Compound  Space group  Theory  Remark  Glass limit of κ_lat [W m-1 K-1]
beryllium dichloride  R-3m  ML-r²SCAN+U+rVV10  -  0.518
Ca2BaGa9  P4/mmm  ML-r²SCAN  probably metallic, and in good metals electrons carry most of the heat  0.616